* hexagonal Zn2Ge3O8(11-20) surface (P63mc, hexagonal): ML-DFT-r2SCAN surface energy γ 1.2 J m-2
* orthorhombic KW2O5(AsO4) (P212121, orthorhombic), As_{W}: ML-r2SCAN with HSE06 band edges (remark: further charges may be stable) (-1/0) level relative to the valence band maximum 1.6 eV
* tetragonal Ga3Te16Pd (P4/mcc, tetragonal): ML-r2SCAN+rVV10 estimated bandgap energy 0.0 eV
* AuIr on amorphous Al2O3: ML-DFT-r2SCAN (remark: a learned potential made the glass) unrelaxed Wad 0.6 J m-2
* orthorhombic strontium neodymium copper sulfide SrNdCuS3 (Pnma, orthorhombic): ML-DFT-r2SCAN (remark: 4f levels left out) estimated bandgap energy 1.3 eV
* trigonal gallium germanide Ga25Ge9 (P-3, trigonal): ML-r2SCAN+rVV10 shear modulus 23 GPa
* Ca3ZnGa3Ge2 (P-62m): ML-DFT-r2SCAN plasma energy 3.7 eV
* amorphous S-Ge-As (25 at.% Ge and 23 at.% As, balance S): an ML model of a learned potential mass density 3.2 g/cm³